Estimated by a model fitted to DFT

## wurtzite ZnO, Hf at a site normally held by Zn and a single Sn atom replacing Zn on neighbouring sites
estimated HSE06 results
remark: shallow levels aren't counted
E(+3/+2) − E_VBM: 1.59 eV

## monoclinic ZrO2, Mo on Zr's site next to W on Zr's site
ML-estimated HSE06 results
binding energy for Mo_Zr(+1) + W_Zr(+1) → Mo_Zr–W_Zr(+2): 0.06 eV

## zinc-blende GaAs (space group F-43m), As on Ga's site next to La on Ga's site
estimated HSE06 results
binding energy of the +1 complex: 0.17 eV

## wurtzite AlN, O in place of one N atom next to an extra, interstitial Co atom
ML-HSE06 results
pair binding energy (O_N(-1) + Co_i(0) → O_N–Co_i(-1)): 1.2 eV

## SnO (space group P4/nmm), Zr migration by the interstitial mechanism, tetragonal, charge +3
ML-estimated HSE06 results
rate-limiting migration barrier: 1.14 eV

## hexagonal La2O3, N on O's site next to Sn on La's site
ML-HSE06 results
charge-neutral pair binding energy: 2.76 eV

## bixbyite In2O3, Hf substituting for In directly beside the Be_In substitutional defect
estimated HSE06 results
binding energy at E_F = mid-gap: 0.52 eV

## C (space group Fd-3m), S on C's site next to vanadium (V, which isn't a vacancy) on C's site
ML-hybrid DFT (HSE06) results
binding energy (positive if they attract) (S_C(+2) + vanadium_C(0) → S_C–vanadium_C(+2)): 0.9 eV

## monoclinic HfO2, substitutional Re on the Hf sublattice next to a H_i interstitial
ML-HSE06 results
binding energy of the complex formed via Re_Hf(+1) + H_i(-1) → Re_Hf–H_i(0): 0.82 eV

## β-Si3N4, complex of the Mn_i defect and a single O interstitial at nearest-neighbour separation
ML-HSE06 results
binding energy (positive if they attract) (between neutral defects): 3.32 eV

## diamond-cubic Ge (space group Fd-3m), Te_Ge-Na_i pair
ML-predicted HSE06 results
binding energy (positive if they attract) (between neutral defects): 0.13 eV

## BAs (space group F-43m), interstitial Pd diffusion, zinc-blende, charge +2
estimated r2SCAN results
long-range migration barrier: 1.66 eV

## bulk 2H-WSe2, complex of Mo at a W site and Mo substituting for W
estimated HSE06 results
pair binding energy for a Fermi level at the valence band's top: -0.16 eV

## cuprite Cu2O, +4 state of the interstitial Hf atom
ML-estimated r2SCAN results
migration barrier: 1.07 eV

## hafnon, HfSiO4, P on O moving with a neighbouring V_O in the -1 charge state
ML-estimated r2SCAN results
energy barrier for diffusion (excluding formation): 3.94 eV

## Si, vacancy-mediated Cr_Si (V_Si partner) in charge state +2, diamond-cubic
ML-estimated HSE06 results
migration enthalpy: 1.64 eV

## 2H-MoS2 (space group P63/mmc), tantalum replacing a molybdenum atom paired with an extra, interstitial oxygen atom
ML-predicted HSE06 results
binding energy, neutral complex from neutral partners: 0.11 eV

## bixbyite Y2O3, interstitial Al carrying total charge -1
ML-r2SCAN results
migration energy: 1.3 eV

## α-Al2O3, interstitial Na and the La_Al substitutional defect side by side
ML-HSE06 results
binding energy (positive if they attract) (La_Al(+1) + Na_i(+1) → La_Al–Na_i(+2)): 0.02 eV

## wurtzite GaN, Cd on Ga's site next to Ta on Ga's site
ML-estimated HSE06 results
neutral complex dissociation energy: 3.2 eV

## BN, interstitially diffusing Pd in the 0 charge state, zinc-blende
surrogate r2SCAN results
migration energy: 1.06 eV

## InP (space group F-43m), interstitially diffusing Mn, q = +1, zinc-blende
estimated r2SCAN results
migration barrier: 0.91 eV

## α-quartz SiO2, substitutional As on the O site next to P occupying one Si site
surrogate HSE06 results
binding energy, neutral complex from neutral partners: 4.83 eV

## orthorhombic YF3, interstitially diffusing Au in the +3 charge state
ML-r2SCAN results
migration enthalpy: 1.94 eV